Output of a DFT surrogate for known or invented materials (not simulated directly).

We ran ML-r²SCAN+rVV10 with HSE06 band edges on the TiSe₂–MoSi₂N₄ monolayer interface (remark: this method failed a lab check) and found that its electron barrier height is 1.79 eV.